Estimated by a model fitted to DFT

| crystal | case | method | binding energy with pair and constituents neutral [eV] |
|---|---|---|---|
| baddeleyite-type HfO2 | B in place of one Hf atom next to substitutional Ti on the Hf sublattice | ML-predicted HSE06 | 0.32 |